Q: What does ML-r²SCAN give for La16Y8Co3Au6 (#2)?
A: The Im ε_inter at ħω = 1.5 eV is 27.3.

Task: estimate the ML-r²SCAN result for Sr2Ni2Si3 (Cmcm).
Answer: Im ε_inter at ħω = 1.5 eV 14.9

Task: estimate the ML-r²SCAN result for MnGa2Co2Rh3 (#47).
Answer: Im ε_inter at ħω = 1.5 eV 25.2

Task: estimate the ML-r²SCAN result for Ag6GaSiO8 (#141).
Answer: Im ε_inter at ħω = 1.5 eV 1.64